These calculated values have been blurred a little, so none is exact

monoclinic HfO2, F–La complex (F_O–La_Hf) | approximate DFT-HSE06 | (0/+1) defect level above the top of the valence band 0.59 eV